Machine-learning estimates for materials that may not exist.

## amorphous germanium-antimony-selenium-sulfur (21 at.% Ge, 31 at.% Sb, 17 at.% Se and 31 at.% S)
ML-r2SCAN results
remark: a learned potential made the glass
zero-frequency dielectric constant: 19.6

## a-B₀.₇₂Si₀.₁₆Ta₀.₁₂O₁.₇
ML-r2SCAN results
remark: a learned potential made the glass
zero-frequency dielectric constant: 4.83

## a-Si₀.₆₂Mg₀.₂₉Li₀.₀₉O₁.₅₇
ML-r2SCAN results
remark: a learned potential made the glass
zero-frequency dielectric constant: 5.90

## amorphous silicon-arsenic-tellurium (23 at.% Si, 57 at.% As and 20 at.% Te)
ML-r2SCAN results
remark: a learned potential made the glass
zero-frequency dielectric constant: 14.3